# Predictions of a model fitted to DFT for known or invented materials

ML-r2SCAN with HSE06 band edges run on TiRh3 on 6H-SiC(0001) (remark: this method failed a lab check) finished: n-type Schottky barrier = 1.32 eV
ML-r2SCAN with HSE06 band edges run on nickel diantimonide on top of 3C-SiC(001) (remark: this method failed a lab check) finished: n-type Schottky barrier = 0.63 eV